# Output of a DFT surrogate for known or invented materials (not simulated directly)

ML-r²SCAN+rVV10 gives BaGa2O2S2 in Cccm, No. 66 (remark: without LO-TO splitting) a highest Γ-point phonon frequency of 700 cm-1.

ML-DFT (r2SCAN) gives CrMgS4 in R3, No. 146 (remark: without LO-TO splitting) a highest Γ-point phonon frequency of 429 cm-1.

ML-r²SCAN+U gives As2Ni2O8Sr in R-3, No. 148 (remark: without LO-TO splitting) a highest Γ-point phonon frequency of 901 cm-1.

ML-DFT (r2SCAN) gives AgOSeY in P21, No. 4 (remark: without LO-TO splitting) a highest Γ-point phonon frequency of 503 cm-1.

ML-DFT (r2SCAN) gives Ge2HfO6 in C2/c, No. 15 (remark: without LO-TO splitting) a highest Γ-point phonon frequency of 958 cm-1.

ML-r²SCAN+rVV10 gives BaBrI in Pnma, No. 62 (remark: without LO-TO splitting) a highest Γ-point phonon frequency of 127 cm-1.

ML-r²SCAN+rVV10 predicts that BiGaMgSr in F-43m, No. 216 (remark: without LO-TO splitting) has a highest Γ-point phonon frequency of 196 cm-1.

ML-DFT (r2SCAN) predicts that ThTcSn in F-43m (remark: without LO-TO splitting) has a highest Γ-point phonon frequency of 160 cm-1.